A fitted model's guesses (not simulated directly)

Compound	Symmetry	Theory	Predicted band gap [eV]
Ba14Cu8Si8B7Pt42	R-3m, No. 166	ML-r2SCAN	0.0
SrAg3Sb2	C2/m, No. 12	ML-r2SCAN	0.0
AlVO4	Pmn21	ML-r2SCAN+U	2.5
MnCo5Ga4	R-3m, No. 166	ML-r2SCAN	0.0